- AgCd<sub>2</sub>AlS<sub>4</sub> (silver cadmium aluminum sulfide) (I-42m), Ag vacancy (V<sub>Ag</sub>) diffusion, ion charge: 1, path: the easiest: ML-HSE06 on a learned potential's paths diffusion barrier 1.27 eV